Estimated by a model fitted to DFT

LaSb(100) [Fm-3m]/LaSn3(100) [Pm-3m] junction; ML-r2SCAN+rVV10; work of separation 1.4 J m⁻²
TmTl(111) [Pm-3m]/HoAuSn(110) [F-43m] junction; ML-r2SCAN+rVV10 (remark: this method failed a lab check: work of separation); work of separation 2 J m⁻²
MoO2(100) [P42/mnm]/BN(0001) [P63/mmc] junction; ML-r2SCAN+rVV10 (remark: this method failed a lab check: work of separation); work of separation 0.4 J m⁻²
Si2CN4(100) [Aea2]/CsHgF3(100) [Pm-3m] junction; ML-r2SCAN+rVV10; work of separation 1.9 J m⁻²
LaSb(100) [Fm-3m]/Cu(111) [Fm-3m] junction; ML-r2SCAN+rVV10; work of separation 1.7 J m⁻²
P4/mmm TiAl(001) on Ccce AuSn4(001); ML-r2SCAN+rVV10; work of separation 3.2 J m⁻²
CaNb2O6(100) [Pbcn]/GaAs(110) [F-43m] junction; ML-r2SCAN+rVV10; work of separation 0.4 J m⁻²
P-3m1 Sb2Te(0001) on P4/nmm WO3(001); ML-r2SCAN+rVV10 (remark: this method failed a lab check: work of separation); work of separation 0.4 J m⁻²
P63/mmc Ti(0001) on Pm-3n Nb3Sn(110); ML-r2SCAN+rVV10; work of separation 4.5 J m⁻²
SrHg(100) [Pm-3m]/CoGe(001) [C2/m] junction; ML-r2SCAN+rVV10; work of separation 2.3 J m⁻²
Ti3B4(001) [Immm]/BaAgSb(10-12) [P63/mmc] junction; ML-r2SCAN+rVV10 (remark: this method failed a lab check: work of separation); work of separation 1.6 J m⁻²
PtCoO2(01-12) [R-3m]/FePt(101) [P4/mmm] junction; ML-r2SCAN+rVV10; work of separation 2.6 J m⁻²
Sc3InN(111) [Pm-3m]/SrF2(111) [Fm-3m] junction; ML-r2SCAN+rVV10 (remark: this method failed a lab check: work of separation); work of separation 1.3 J m⁻²
YNiSb(110) [F-43m]/Ba2ZnN2(110) [I4/mmm] junction; ML-r2SCAN+rVV10; work of separation 1.3 J m⁻²
Cmcm TiSi2(010) on P42/mnm SnO2(100); ML-r2SCAN+rVV10 (remark: this method failed a lab check: work of separation); work of separation 2.8 J m⁻²
Cr(110) deposited on PbO(001) (litharge structure); ML-r2SCAN+rVV10 (remark: this method failed a lab check: a work of adhesion's change between two substrates); work of separation 0.8 J m⁻²
Nb3Au(110) [Pm-3n]/W(100) [Pm-3n] junction; ML-r2SCAN+rVV10; work of separation 5.6 J m⁻²
CoAl(100) [Pm-3m]/Ru2B3(10-12) [P63/mmc] junction; ML-r2SCAN+rVV10; work of separation 5.5 J m⁻²
RuB2(110) [Pmmn]/Si3N4(10-10) [P31c] junction; ML-r2SCAN+rVV10 (remark: this method failed a lab check: work of separation); work of separation 2.5 J m⁻²
Pm-3n Mo3Ge(100) on Pnna GeAsSe(001); ML-r2SCAN+rVV10 (remark: this method failed a lab check: work of separation); work of separation 2.3 J m⁻²
P3121 GaPO4(0001) on Pnma SnSe(100); ML-r2SCAN+rVV10; work of separation 1 J m⁻²
Tl(0001) deposited on NbC(110) (rock salt structure); ML-r2SCAN+rVV10 (remark: this method has passed no lab check, and failed one on pairs that react); work of separation 1.8 J m⁻²
Ag(111) [Fm-3m]/SrHg(111) [Pm-3m] junction; ML-r2SCAN+rVV10; work of separation 1.6 J m⁻²
P3121 IrGe4(10-10) on Cmcm LaRh(010); ML-r2SCAN+rVV10; work of separation 2.4 J m⁻²